# Estimates from a network trained on simulations for known or invented materials (not first-principles results)

* AlTl3Cu3Si4P13Pd3 (P2_12_12_1): ML-r2SCAN+rVV10 modulus of rigidity 46.8 GPa